Formula, Space group, Method, Static permittivity
Ce2N2Te, P-3m1, ML-r²SCAN, 35.0
AcOF, P4/nmm, ML-r²SCAN, 13.8
AlGeSbO6, P42nm, ML-r²SCAN+U and HSE06, 10.7
CsTbPdO3, P3, ML-HSE06, 11.4
Hf3Ge7O20, Cmmm, ML-r²SCAN, 17.3
magnesium pyrovanadate, C2/m, ML-r²SCANh, 16.1
Sb2AsS2, C2/m, ML-r²SCAN and r²SCAN+rVV10, 64.2
Ca2ScPaO6, P21/c, ML-r²SCAN and HSE06, 21.5
TiGeTe4, I-4, ML-r²SCAN and r²SCAN+rVV10, 17.4
BaZn(OH)4·H2O, P-1, ML-r²SCAN, 7.6
SrLaFeSbO6, P-1, "ML-r²SCAN+U, with HSE06's ε∞", 18.5
rubidium tin arsenide Rb2Sn5As6, I-43m, ML-r²SCAN and r²SCAN+rVV10, 14.3
NaOH·H2O, Pbca, ML-r²SCANh, 5.16
indium gallium sulfide InGa3S5, C2, ML-r²SCAN and r²SCAN+rVV10, 18.9
K3SiF7, P4/mbm, ML-r²SCAN, 6.54
CaBiSbSe2O2, R-3m, ML-r²SCAN and r²SCAN+rVV10, 84
HfAlSi6CN9, P21/m, ML-r²SCAN, 10.7
Y4AlCoPo6Se, F-43m, ML-r²SCANh, 17.3
PtSi2O6, P42/mnm, ML-r²SCAN and HSE06, 9.9
C10H12N2, P-3, ML-r²SCAN, 3.73
copper chromium oxide CuCr3O8, Pm, ML-r²SCAN+U and HSE06, 11.8
barium silver nickel fluoride BaAg2NiF6, P21/c, ML-r²SCAN+U and HSE06, 10.3
barium calcium tin oxide Ba9Ca17SnO27, P3m1, ML-r²SCAN, 24.4
magnesium nickel oxide MgNiO2, Immm, ML-r²SCAN, 10.9